Machine-learning estimates, not calculations

Hf0.5Zr0.5O2 in hafnia's polar orthorhombic form, with Hf and Zr in alternate (001) planes, nearest-neighbour pair of a single Re atom replacing Zr and a single Si atom replacing Hf by ML-HSE06 -> binding energy evaluated at the conduction band's bottom -0.71 eV
4H-silicon carbide, defect pair of C-site vanadium and a native C interstitial by estimated DFT-HSE06 -> binding energy (positive if they attract) (vanadium_C(+1) + C_i(0) → vanadium_C–C_i(+1)) 1.61 eV
corundum (Al2O3), nearest-neighbour pair of the Sn_Al substitutional defect and Cd substituting for Al by ML-predicted HSE06 (remark: shallow levels aren't counted) -> 0/-2 level, VBM-referenced 6.23 eV
beta-Ga2O3, single Li atom replacing Ga adjacent to Sr on the Ga sublattice by ML-HSE06 -> stabilization energy of the pair in Li_Ga(+1) + Sr_Ga(-1) → Li_Ga–Sr_Ga(0) 1.85 eV
CaF2 in Fm-3m, S occupying one F site paired with Cd on the Ca sublattice at nearest-neighbour distance by estimated HSE06 -> binding energy with the Fermi level at the conduction band's bottom -0.02 eV
zinc-blende InP in F-43m, C on In's site next to Nb on In's site by estimated HSE06 -> binding energy in the neutral charge state 0.45 eV
wurtzite AlN, nearest-neighbour configuration of a single C interstitial and one Y atom in place of a host Al atom by ML-estimated HSE06 -> binding energy (positive if they attract) (Y_Al(0) + C_i(+1) → Y_Al–C_i(+1)) 0.48 eV
wurtzite GaN, complex of substitutional silver on the gallium sublattice and an Y_Ga substitution by ML-estimated HSE06 (remark: shallow levels aren't counted) -> transition level for -1/-2 relative to the VBM 1.6 eV
m-ZrO2, indium in place of one zirconium atom next to substitutional rhenium on the zirconium sublattice by estimated HSE06 (remark: shallow levels aren't counted) -> 0/-1 level, VBM-referenced 3.9 eV
polar orthorhombic HfO2, Ti in place of one Hf atom beside a Br atom occupying an O site by ML-estimated HSE06 (remark: shallow levels aren't counted) -> ε(0/-1) referenced to the valence band edge 4.9 eV
α-quartz SiO2, F interstitial paired with interstitial O by ML-predicted HSE06 -> binding energy (positive if they attract) (F_i(0) + O_i(0) → F_i–O_i(0)) 1.91 eV
diamond cubic Si in Fd-3m, substitutional Cl on the Si site and Zn at a site normally held by Si on neighbouring sites by ML-HSE06 -> binding energy for all-neutral constituents 3.49 eV